Estimates, from a fitted model

# ML-estimated bandgap [eV]; ML-estimated shear modulus [gigapascals]
Lu3Nb9Cl2O26 is 3.4 60
Tl1.99K0.01In2SeS3 is 2.3 15.3
Ir0.03Ti0.97Al2Cl8 (C2/c) is 3.1 7.1
Ag3SnSbSe5 is 1.0 12.4
BaHo0.08Pr1.92S4 is 2.7 31.5
MoS0.05Se1.95 is 1.5 33.6
BaCaMgAs2 is 1.4 29.5
Cd3S3O10 is 5.1 23.6
Fe3TeRhO9 (P63) is 1.6 78
La2V2IS9 is 1.6 16.7
La3Se1.8Te0.2PO11 is 4.8 36.7
Nd2Nb2SiPb2O12 is 3.4 50.0
K2TiBrF5 is 3.0 13.3
Sr0.95Ba0.05O is 5.5 56
Zn4HgSSe4 is 1.8 25.7
KTbO2 is 5.4 53